Crystal, Method, Remark, Dielectric constant κ (static)
amorphous W48Ti28Zr24 oxide, ML-r²SCAN, a learned potential made the glass, 15.4
amorphous Si71Ca29 oxide, ML-r²SCAN, a learned potential made the glass, 6.45
"melt-quenched amorphous Zr–La–Y–O (28.2 at.% Zr, 3.1 at.% La, 3.1 at.% Y and 65.6 at.% O)", ML-r²SCAN, a learned potential made the glass, 23.7
amorphous Li83Lu17 oxide, ML-r²SCAN, a learned potential made the glass, 10.2
amorphous Si41Ge28Se31, ML-r²SCAN, a learned potential made the glass, 13.8
melt-quenched amorphous GeSbTeS (atomic ratio Ge:Sb:Te:S = 44:7:39:10), ML-r²SCAN, a learned potential made the glass, 31.7
amorphous Zr7Se56Te37, ML-r²SCAN, a learned potential made the glass, 21.8
amorphous Ti40Mg27Si25Sn8 oxide, ML-r²SCAN, a learned potential made the glass, 13.4
"melt-quenched amorphous Si–Al–O–N (24.6 at.% Si, 14.5 at.% Al, 40.8 at.% O and 20.1 at.% N)", ML-r²SCAN, a learned potential made the glass, 6.97
melt-quenched amorphous GeSeS (atomic ratio Ge:Se:S = 23:74:3), ML-r²SCAN, a learned potential made the glass, 7.6
"melt-quenched amorphous Si–Ta–O (27.6 at.% Si, 4.9 at.% Ta and 67.5 at.% O)", ML-r²SCAN, a learned potential made the glass, 4.89
"melt-quenched amorphous Sc–B–Ta–Mg–O (15.2 at.% Sc, 13.7 at.% B, 6.5 at.% Ta, 2.7 at.% Mg and 62 at.% O)", ML-r²SCAN, a learned potential made the glass, 12.9
amorphous Ga68Si16B16 oxide, ML-r²SCAN, a learned potential made the glass, 8.5
"melt-quenched amorphous Hf–Al–Si–O–N (29.8 at.% Hf, 5.1 at.% Al, 4.3 at.% Si, 30.4 at.% O and 30.4 at.% N)", ML-r²SCAN, a learned potential made the glass, 20.8
amorphous B69Al18Si13 oxide, ML-r²SCAN, a learned potential made the glass, 3.95
amorphous Si82Al18 oxynitride with 7% N, ML-r²SCAN, a learned potential made the glass, 4.53
amorphous Ge95Ga5 oxide, ML-r²SCAN, a learned potential made the glass, 5.77
amorphous Si82B11Sr7 oxide, ML-r²SCAN, a learned potential made the glass, 4.53
amorphous B68Sn25Hf7 oxide, ML-r²SCAN, a learned potential made the glass, 7.11
amorphous Zr60Ta34Ba6 oxide, ML-r²SCAN, a learned potential made the glass, 21.3
"melt-quenched amorphous In–Ga–Zn–O (17.9 at.% In, 15.4 at.% Ga, 8.3 at.% Zn and 58.3 at.% O)", ML-r²SCAN, a learned potential made the glass, 14.0
"melt-quenched amorphous Si–O–N (37.4 at.% Si, 38.2 at.% O and 24.4 at.% N)", ML-r²SCAN, a learned potential made the glass, 5.56
"melt-quenched amorphous Ga–Ge–W–O (15.8 at.% Ga, 10.8 at.% Ge, 7.1 at.% W and 66.4 at.% O)", ML-r²SCAN, a learned potential made the glass, 8.4
amorphous Nb33Te31Ta20Ti16 oxide, ML-r²SCAN, a learned potential made the glass, 23.7
"melt-quenched amorphous Al–Si–Zr–O–N (36.3 at.% Al, 5.2 at.% Si, 2.2 at.% Zr, 30.4 at.% O and 25.9 at.% N)", ML-r²SCAN, a learned potential made the glass, 10.0
amorphous Hf49Te32Nb10Ag9 oxide, ML-r²SCAN, a learned potential made the glass, 18.1
"melt-quenched amorphous In–Ge–Sn–O (25.6 at.% In, 7.5 at.% Ge, 4.5 at.% Sn and 62.4 at.% O)", ML-r²SCAN, a learned potential made the glass, 14.6
"melt-quenched amorphous Zn–W–Y–O (27.9 at.% Zn, 8.5 at.% W, 4 at.% Y and 59.5 at.% O)", ML-r²SCAN, a learned potential made the glass, 14.5
amorphous B89Sr11 oxide, ML-r²SCAN, a learned potential made the glass, 5.06
melt-quenched amorphous AlSeS (atomic ratio Al:Se:S = 27:43:30), ML-r²SCAN, a learned potential made the glass, 8.5
"melt-quenched amorphous Ga–B–K–O (26.9 at.% Ga, 11.2 at.% B, 3.3 at.% K and 58.7 at.% O)", ML-r²SCAN, a learned potential made the glass, 8.5
"melt-quenched amorphous Hf–Si–Zr–O (21.7 at.% Hf, 8.7 at.% Si, 3 at.% Zr and 66.7 at.% O)", ML-r²SCAN, a learned potential made the glass, 14.2